Estimated by a model fitted to DFT

## CdSb-type ZnAs (001) with a chalcopyrite CaGeN2 (100) overlayer
ML-predicted r²SCAN+rVV10 results
ideal work of separation: 1.62 J/m2

## tetragonal TiAl3 (001) with a rhombohedral B13C2 (01-12) overlayer
ML-predicted r²SCAN+rVV10 results
ideal work of separation: 4.57 J/m2

## hexagonal TaB2 (10-11) with an orthorhombic Y4C5 (010) overlayer
ML-predicted r²SCAN+rVV10 results
ideal work of separation: 2.38 J/m2

## tetragonal Ni3P (100) with a cubic LaMg2 (100) overlayer
ML-predicted r²SCAN+rVV10 results
ideal work of separation: 2.96 J/m2

## P-31m Li2ZrF6(10-10) on R-3c TeO3(10-11)
ML-predicted r²SCAN+rVV10 results
ideal work of separation: 0.74 J/m2

## orthorhombic TlAgTe (001) with an orthorhombic YSi (010) overlayer
ML-predicted r²SCAN+rVV10 results
remark: this method failed a lab check: work of separation
ideal work of separation: 1.42 J/m2

## tetragonal CuInS2 (101) with an α-Ti2Se (100) overlayer
ML-predicted r²SCAN+rVV10 results
remark: this method failed a lab check: work of separation
ideal work of separation: 2.69 J/m2

## cubic V3Si (100) with a tetragonal ZrS (001) overlayer
ML-predicted r²SCAN+rVV10 results
ideal work of separation: 2.22 J/m2

## P42/mnm RuO2(101) on Cmcm YSi(001)
ML-predicted r²SCAN+rVV10 results
ideal work of separation: 3.26 J/m2

## P4/mbm Hf3Si2(111) on P63mc AlN(10-10)
ML-predicted r²SCAN+rVV10 results
remark: this method failed a lab check: work of separation
ideal work of separation: 2.79 J/m2

## orthorhombic CrB (010) with a fcc Pt (111) overlayer
ML-predicted r²SCAN+rVV10 results
ideal work of separation: 4.92 J/m2

## monoclinic Zn2V2O7 (110) with an anti-ThCr2Si2-type Gd2BiO2 (103) overlayer
ML-predicted r²SCAN+rVV10 results
remark: this method failed a lab check: work of separation
ideal work of separation: 1.56 J/m2

## tetragonal Rb2HgO2 (110) with a chalcopyrite-type CuPN2 (100) overlayer
ML-predicted r²SCAN+rVV10 results
ideal work of separation: 1.09 J/m2

## orthorhombic HfSi (001) with a bcc W (110) overlayer
ML-predicted r²SCAN+rVV10 results
ideal work of separation: 3.99 J/m2

## Cmcm ZrSi(001) on I4/mcm Mo5Ge3(101)
ML-predicted r²SCAN+rVV10 results
ideal work of separation: 4.12 J/m2

## PbFCl-type NdSF (001) with an antifluorite Li2O (111) overlayer
ML-predicted r²SCAN+rVV10 results
ideal work of separation: 0.4 J/m2

## hexagonal La (0001) with a tetragonal TaAs (103) overlayer
ML-predicted r²SCAN+rVV10 results
ideal work of separation: 2.59 J/m2

## Pbam Ru5Si3(100) on Pm-3m HoRh(111)
ML-predicted r²SCAN+rVV10 results
ideal work of separation: 4.11 J/m2

## I4/mcm Mo2B(001) on Cmcm YGe(001)
ML-predicted r²SCAN+rVV10 results
ideal work of separation: 2.84 J/m2

## Be (0001)/Co-terminated CoSi (111) interface
ML-predicted r²SCAN+rVV10 results
remark: this method has passed no lab check, and failed one on pairs that react
ideal work of separation: 2.92 J/m2

## cubic AlP (110) with a cubic AuZn (110) overlayer
ML-predicted r²SCAN+rVV10 results
remark: this method failed a lab check: work of separation
ideal work of separation: 1.45 J/m2

## cubic TiIr3 (110) with a hexagonal Ta2GaC (0001) overlayer
ML-predicted r²SCAN+rVV10 results
ideal work of separation: 6.41 J/m2

## antiperovskite Ti3InN (100) with a cubic TaN (100) overlayer
ML-predicted r²SCAN+rVV10 results
ideal work of separation: 3.29 J/m2

## cubic ZrIr3 (111) with an orthorhombic Fe3Al2Si4 (010) overlayer
ML-predicted r²SCAN+rVV10 results
ideal work of separation: 4.02 J/m2